Surrogate-model predictions

[estimated r²SCAN+rVV10] P63/mmc Sm(0001) on R-3c Zr3O(0001): work of separation = 2.9 J/m²
[estimated r²SCAN+rVV10] rhombohedral As(0001)/orthorhombic BaPdS2(010) interface (remark: this method failed a lab check: work of separation): work of separation = 0.4 J/m²
[estimated r²SCAN+rVV10] Pnnm PtGe2(010) on Cm ScAl3N4(010) [wurtzite (11-20)] (remark: this method failed a lab check: work of separation): work of separation = 1.7 J/m²
[estimated r²SCAN+rVV10] TiAl(101)/Sn-ended 211 MAX-structured Zr2SnC(0001) interface (remark: this method has passed no lab check, and failed one on pairs that react): work of separation = 2.9 J/m²
[estimated r²SCAN+rVV10] Pm-3m PdCu3(100) on P-6m2 LiPd(10-11): work of separation = 3 J/m²
[estimated r²SCAN+rVV10] Cu(111)/sinoite-structured Si2N2O(110) interface (remark: this method failed its lab check): work of separation = 1.7 J/m²
[estimated r²SCAN+rVV10] Im-3m Ir3Ge7(110) on Fm-3m LaP(100) (remark: this method failed a lab check: work of separation): work of separation = 1.5 J/m²
[estimated r²SCAN+rVV10] L12 VIr3(111)/cubic Yb(100) interface: work of separation = 3.1 J/m²